ML estimates.

With ML-r2SCAN, we obtain for tetragonal LiCuGa2Se4 (space group I-4, no. 82) (T/K = 300) an isotopically pure lattice thermal conductivity of 8 W/(m K).